Learned estimates of DFT results for possibly hypothetical materials

Crystal, Symmetry, Case, Functional, Remark, Result
Mn₃B₈IrOs₂W₂, Immm, -, ML-DFT-r2SCAN, -, shear modulus 169 GPa
C₄H₂O₄N₂, P2₁/c, -, ML-DFT-r2SCAN, without LO-TO splitting, top zone-centre optical mode 3369 cm^-1
Ba₄CuO₅, I4/m, -, ML-DFT-r2SCAN, -, clamped-ion dielectric permittivity ε(∞) 4.82
cubic ZrRu(110)/cubic Nb₃Pt(110), -, -, ML-r2SCAN+rVV10, this method failed a lab check, work of separation 4.42 J/m²
glassy Al₀.₄₆Si₀.₄Ta₀.₁₁Ti₀.₀₃Ox, -, -, an ML model of a learned potential, -, specific mass 3.11 g/cc
"glassy Si₀.₃₀₆B₀.₆₉₄:H (38 at.% H, 1.875 g/cm3)", -, -, ML-DFT-r2SCAN, a learned potential made the glass, low-frequency dielectric constant 10.3
Ta₅B₆/Si(111) Schottky junction, -, -, ML-r2SCAN with HSE06 band edges, this method failed a lab check, electron Schottky barrier 0.56 eV
glassy Zr₀.₅₃Y₀.₄₇Ox, -, -, ML-DFT-r2SCAN, a learned potential made the glass, low-frequency dielectric constant 21.6
CdMoTe₂, R-3c, -, ML-r2SCAN+rVV10, -, heat of formation -0.13 eV/atom
trigonal La₂O₂S(01-11)/cubic CsPbF₃(100) heterointerface, -, -, ML-r2SCAN+rVV10 with HSE06 band edges, -, VBM of La₂O₂S relative to CsPbF₃ -0.35 eV
Cr2TeB2, P4/mbm, -, ML-DFT-r2SCAN, -, Drude plasma frequency 2.23 eV
Ba₂HfOS₃(100), Immm, -, ML-DFT-r2SCAN, -, ionisation energy 4.85 eV
glassy B₀.₄₄Zn₀.₃₅Ti₀.₂₁Ox, -, -, ML-r2SCAN with HSE06's shift, a learned potential made the glass; this method failed a lab check, predicted E_Tauc 4.31 eV
V₂Co₂Ir₂AuO, F-43m, -, ML-DFT-r2SCAN, -, bulk elastic modulus 234 GPa
amorphous Sb62Ta31La7 oxynitride with 12% N, -, -, an ML model of a learned potential, -, specific mass 5.85 g/cc
largely disordered Ir₃La/amorphous HfO₂, -, -, ML-DFT-r2SCAN, a learned potential made the glass, rigid work of separation 3.26 J/m²
Y₇Zn₇Te₈P₇O₃, C2/m, Te monovacancy, ML-r2SCAN with HSE06 band edges, further charges may be stable, charge-state transition level (1+/0) referenced to the VBM 0.41 eV
ZnGeBiAs, R3m, -, ML-r2SCAN+rVV10, -, shear modulus 20.1 GPa
MnCl₂, Pmn2₁, -, ML-r2SCAN+rVV10, -, heat of formation -1.66 eV/atom
Sr₂Y₂Ni₄HgO₁₂(301), Pnma, -, ML-DFT-r2SCAN, -, workfunction 5.31 eV
KRb2Sr2CaP9O27, P21, -, ML-DFT-r2SCAN, without LO-TO splitting, top zone-centre optical mode 1314 cm^-1
"Ge/Al₀.₅In₀.₅As heterostructure, strained to InP (001)", -, -, ML-HSE06 + SOC, this method failed a lab check, CBM of In₀.₅Al₀.₅As relative to Ge 0.35 eV
C14H14F2N2NiO10S2, P-1, -, ML-DFT-HSE06, -, predicted band gap 4.17 eV
Sr₂Ca₄Hf₂₁O₄₈, Cc, -, ML-DFT-r2SCAN, -, clamped-ion dielectric permittivity ε(∞) 4.11